Predictions of a model fitted to DFT for materials that may not exist (not first-principles results)

When CoPdAl2 [P4/mmm, No. 123] is calculated with ML-HSE, the estimated bandgap is 0.0 eV.
When GdInO2 [R-3m, No. 166] is calculated with ML-HSE06 with spin-orbit coupling, the estimated bandgap is 0.5 eV.
We ran ML-HSE on Ce2Cu5SnAsIr5 [Pmc21, No. 26] and found that its estimated bandgap is 0.0 eV.
When Sr3Co2SeO9 [C2/m, No. 12] is calculated with ML-HSE, the estimated bandgap is 1.7 eV.
When La2(Te2O4)(SO4)2 [P21/c, No. 14] is calculated with ML-HSE, the estimated bandgap is 3.9 eV.
We ran ML-HSE on Ga2VWO6 [C2/c] and found that its estimated bandgap is 1.6 eV.
When BiP3O9 [Cc] is calculated with ML-HSE, the estimated bandgap is 6.4 eV.
When Sr2MnAs2 [Fmmm, No. 69] is calculated with ML-HSE, the estimated bandgap is 1.4 eV.
We ran ML-HSE on BaBeGeO4 [P21/c, No. 14] and found that its estimated bandgap is 5.9 eV.
When Sm3Co6Tc3Ge4Ru5 [P3m1, No. 156] is calculated with ML-HSE (remark: 4f levels left out), the estimated bandgap is 0.0 eV.
We ran ML-HSE on SrMg2Ti2O7 [P-1, No. 2] and found that its estimated bandgap is 4.6 eV.
We ran ML-HSE on Ba7H12Cl2 [P-6, No. 174] and found that its estimated bandgap is 4.5 eV.